Approximate values: calculated results with some random noise added.

Based on approximate HSE06, the E_bind (neutral pair from neutral constituents, positive if bound) for the complex formed by a carbon-for-oxygen substitution and a titanium-for-zirconium substitution in m-zirconium(IV) oxide is estimated at 0.87 eV.
Density functional theory with approximate r²SCAN+rVV10 puts the work of separation without relaxation for a Bi (0001) contact to monolayer PtSe2 at 0.3 J/m2.
Applied to Zr migration by the interstitial mechanism in Y3Al5O12 (Ia-3d, garnet, charge +4) (remark: In r2SCAN a form with the displaced host atom further from the guest, or the host further rearranged, lies up to 0.2 eV below the lowest compact form), approximate HSE06 gives the migration barrier in all three dimensions as about 1.82 eV.
Property: barrier height for electrons going from the substrate to the film; system: P-3m1 SrMg2As2(0001) on P41212 TeO2(110); approximate r²SCAN+rVV10 with HSE06 band edges value: about -0.54 eV.
The approximate HSE06 number for the E_bind (neutral pair from neutral constituents, positive if bound) of B on Si's site next to C on Si's site in zinc-blende SiGe (F-43m, an ordered alloy) (remark: B_Si–C_Si(-1) can rearrange into a lower defect; B_Si(-1) can rearrange into a lower defect; C_Si(0) can rearrange into a lower defect) is -0.08 eV.
Using approximate HSE06, we find that the E_bind (Fermi level in the middle of the gap, positive if bound) for the complex formed by a copper-for-zinc substitution and a missing oxygen atom in wurtzite zinc monoxide (#186) is about 0.0 eV.
Within the approximate HSE06 (VASP, on a learned potential's structure, coarse mesh) approximation, the grain boundary segregation energy per defect for a Σ5(210) grain boundary in Rh with B in hole 1 and P for its roomy atom takes the value about -0.66 eV.
[approximate r²SCAN+rVV10 with HSE06 band edges] The barrier height for electrons going from the substrate to the film for the cubic PbS (100)/cubic HfO2 (111) heterojunction is -2.28 eV.
We report the approximate r²SCAN (Ansatz, relaxing) grain boundary segregation energy per defect for a Σ9(221) grain boundary in Cu with C at interstitial sites 2 and 3 and substitutional C at the loose site as -1.3 eV.
